These notes report only estimates from a machine-learned model of what the named methods would give, not calculations or measurements. Some random noise has been added.

We report the ML-estimated r2SCAN+rVV10 relaxed separation work for the Ir(001)/Ga2O3(11-20) (corundum structure) stack with Al at a coverage of 2/3 ML between the layers (remark: this method failed a lab check: a work of adhesion's change between two substrates) as about 2.9 J/m2.
For the work of adhesion (energy per area to part the interface into relaxed surfaces, leaving the impurity where the energy is lower) for ThO2(111) (fluorite structure) covered first with an amount of O equivalent to 1.14 ML and then with Ba(110) (remark: this method failed a lab check: a work of adhesion's change between two substrates), the ML-estimated r2SCAN+rVV10 value is 0.5 J/m².
With exchange and correlation described by ML-estimated r2SCAN, the interfacial work of separation for baddeleyite-type ZrO2(111) coated with Na(110), with 14.2 Mg atoms per square nanometre at the boundary (remark: not checked against measurements) is 0.72 J/m2.
The relaxed adhesion energy (work per area to split the interface, minimized over which surface keeps the impurity) that ML-estimated r2SCAN+rVV10 assigns to Tl(0001) on ζ-Fe2N-type W2C(111) with Mg impurities at 8.8e14 cm⁻² where the two meet (remark: this method has passed no lab check, and failed one on pairs that react) is about 1.3 J/m2.
This section concerns the Ir(001)/Nb2C(01-11) (anti-CdI2 structure) boundary decorated with 2.3 S atoms per square nanometre (remark: not checked against measurements), whose interfacial work of separation in ML-estimated r2SCAN is about 3.3 J/m2.
If ML-estimated r2SCAN+rVV10 is used for an interface holding 1.3e15 atoms/cm² of S between CuPd(110) and HfO2(101) (tetragonal zirconia structure) (remark: this method failed a lab check: a work of adhesion's change between two substrates), the resulting film-substrate work of separation (including relaxation, with the impurity remaining on the surface where it is more stable) is about 0.68 J/m2.
The ML-estimated r2SCAN number for the relaxed interfacial work of separation of rhenium diboride-type ReB2(11-20) coated with Ag(111), with 9.4e14 B atoms per square centimetre at the boundary (remark: not checked against measurements) is about 1.4 J/m².
What does ML-estimated r2SCAN give for the relaxed separation energy per unit area of Fe(110) on Co2Si-type Ni2Si(210) with an amount of S equivalent to 0.45 ML trapped beneath the film (remark: not checked against measurements)? 0.96 J/m2.
